Machine-learning estimates, not calculations

compound  symmetry  system  method  result
molybdenite (MoS2)  P63/mmc  Ta_Mo substitution beside silicon substituting for molybdenum  estimated HSE06  binding energy of the -3 complex -0.85 eV
β-Ga2O3  -  single As atom replacing Ga paired with Ca substituting for Ga at nearest-neighbour distance  ML-predicted HSE06  binding energy (positive if they attract) (between neutral defects) 2.66 eV
zinc-blende GaAs  -  As on Ga's site next to Hf on Ga's site  ML-estimated HSE06  reaction energy gain for As_Ga(0) + Hf_Ga(+1) → As_Ga–Hf_Ga(+1) 0.23 eV
bixbyite Sc2O3  -  nearest-neighbor pair of a V_Sc vacancy and Ca replacing a Sc atom  ML-predicted HSE06  binding energy (positive if they attract) (Ca_Sc(-1) + v_Sc(+1) → Ca_Sc–v_Sc(0)) 0.97 eV
beta-Si3N4  P63/m  Ga on Si's site next to Ga on Si's site  ML-estimated HSE06  reaction energy gain for Ga_Si(-1) + Ga_Si(0) → Ga_Si–Ga_Si(-1) 0.23 eV
4H-SiC  -  La at a Si site beside C substituting for Si  estimated HSE06  Fermi-level-dependent binding energy at the valence band's top 1.21 eV
wurtzite aluminium nitride  P6₃mc  complex formed by an iron-on-aluminum substitution and an interstitial vanadium atom  ML-estimated HSE06 hybrid DFT  binding energy (Fe_Al⁰ + vanadiumᵢ²⁺ ⇌ (Fe_Al-vanadiumᵢ)²⁺, positive if bound) 1.01 eV
fluorite CaF2  -  substitutional C on the Ca site directly beside a single C atom replacing Ca  ML-estimated HSE06  binding energy of the complex formed via C_Ca(-3) + C_Ca(-3) → C_Ca–C_Ca(-6) 2.2 eV
Hf0.5Zr0.5O2 in hafnia's polar orthorhombic form, with Hf and Zr in alternate (001) planes  -  nearest-neighbor pair of a tantalum atom occupying a hafnium site and substitutional beryllium on the hafnium sublattice  ML-estimated HSE06  binding energy (positive if they attract) (Be_Hf(-1) + Ta_Hf(+1) → Be_Hf–Ta_Hf(0)) 0.43 eV
CuAu-type InGaAs2  -  N_As substitutional defect paired with Sc occupying one Ga site at nearest-neighbour distance, an ordered alloy  surrogate HSE06  pair binding energy for a Fermi level at mid-gap 0.52 eV
zinc-blende GaSb  F-43m  first-neighbour pair formed by a single Co interstitial and an interstitial O atom  ML-predicted HSE06  binding energy with the Fermi level at the conduction band's bottom 0.23 eV
θ-Al2O3  -  complex of K in place of one Al atom and the Al vacancy  ML-estimated HSE06  binding energy (positive if they attract) (K_Al(+1) + v_Al(+1) → K_Al–v_Al(+2)) 2.6 eV
rutile GeO2  -  nearest-neighbour pair of F substituting for O and an interstitial Li atom  ML-HSE06  binding energy when E_F lies at the valence band's top -0.32 eV
monoclinic HfO2  P21/c  Ta_Hf-Ti_Hf complex  surrogate HSE06  binding energy (Fermi level at the conduction band's bottom) -0.31 eV
wurtzite GaN  P63mc  As_N substitutional defect directly beside K at a site normally held by Ga  surrogate HSE06  binding energy (positive if they attract) (As_N(0) + K_Ga(0) → As_N–K_Ga(0)) 1.02 eV
2H-WS2  -  manganese interstitial beside selenium in place of one sulfur atom  ML-HSE06  binding energy of the complex formed via Se_S(0) + Mn_i(+2) → Se_S–Mn_i(+2) -0.08 eV
wurtzite ZnO  -  As on O's site next to Na on Zn's site  surrogate HSE06  binding energy associated with As_O(+1) + Na_Zn(-1) → As_O–Na_Zn(0) 0.81 eV
zinc-blende CdTe  -  first-neighbour pair formed by the I_Te substitutional defect and a single I atom replacing Te  ML-HSE06  energy released by the reaction I_Te(+1) + I_Te(+1) → I_Te–I_Te(+2) -0.21 eV
crystalline InGaZnO4, with Ga and Zn ordered in rows  -  Ge on Ga's site next to S on O's site  surrogate HSE06  charge-conserving binding energy for Ge_Ga(+1) + S_O(+2) → Ge_Ga–S_O(+3) -0.97 eV
zinc-blende ZnS  -  As_S-V_S pair  surrogate HSE06  binding energy of the +2 complex 0.3 eV
c-In2O3  -  Be at an In site next to Y replacing an In atom  ML-predicted HSE06  binding energy for all-neutral constituents 0.28 eV
orthorhombic Si2N2O  -  S in place of one O atom next to a Sn atom occupying a Si site  surrogate HSE06  E_B (neutral) 0.54 eV
α-quartz SiO2  P3221  Li_Si-P_Si pair  estimated HSE06  binding energy (positive if they attract) (Li_Si(-3) + P_Si(+1) → Li_Si–P_Si(-2)) 3.32 eV
rock-salt MgO  -  nearest-neighbor pair of a S_O substitution and Na at a Mg site  estimated HSE06  defect-pair binding energy for Na_Mg(0) + S_O(+4) + h⁺ → Na_Mg–S_O(+5) 2.24 eV
hafnon, HfSiO4  -  Cu atom occupying a Hf site next to a F atom at an interstitial site  surrogate HSE06  fixed-charge binding energy (q = 0) 1.75 eV
wurtzite BeO  -  substitutional Si on the Be site in the first coordination shell of B on the Be sublattice  surrogate HSE06  energy released by the reaction B_Be(-4) + Si_Be(0) → B_Be–Si_Be(-4) 1.79 eV
anatase (TiO2)  -  one Si atom in place of a host Ti atom directly beside a vacancy left by a missing Ti atom  ML-predicted HSE06  neutral binding energy 0.56 eV
BN  F-43m  nearest-neighbour pair of the Zr-on-B substitution and the Mg-on-B substitution  ML-HSE06  binding energy (positive if they attract) (between neutral defects) 4.99 eV
monoclinic ZrO2  -  complex of a vacant Zr site and Y at a site normally held by Zr at nearest-neighbour separation  ML-HSE06  binding energy, neutral complex from neutral partners 0.03 eV
zinc-blende BAs  -  complex of the Li_B substitutional defect and the Al-on-B substitution at nearest-neighbour separation  ML-predicted HSE06  fixed-charge binding energy for Al_B(0) + Li_B(-2) → Al_B–Li_B(-2) -0.07 eV
cuprite Cu2O  -  Sn_Cu-Cr_i complex  surrogate HSE06  binding energy of the 0 complex 0.76 eV
c-Si  -  Co on the Si sublattice as a nearest neighbour of substitutional Pt on the Si site  ML-estimated HSE06  binding energy, neutral complex from neutral partners 1.05 eV